Ge3H12Li2N6O7S [C2/c, #15]
functional: ML-r²SCAN+rVV10
splitting of the top two valence bands: 0.00 eV

K2PdBr6 [Fm-3m, #225]
functional: ML-r²SCAN+rVV10
splitting of the top two valence bands: 0.00 eV

Na3TaO4 [C2/c]
functional: ML-r²SCAN+rVV10
splitting of the top two valence bands: 0.00 eV

C7H3AgN2O2S [P2_1/c, #14]
functional: ML-r²SCAN+rVV10
splitting of the top two valence bands: 0.00 eV